Compound  Space group  Case  Method  Result
Ni5Cu2Zn6  I-43m  -  ML-r²SCAN  Q_LSP (−ε′/ε″) at 633 nm 0.64
PbTeS  F4̄3m  temp. 300 K  ML-r²SCAN  heat-capacity-weighted anharmonic linewidth-to-frequency ratio in percent 6.69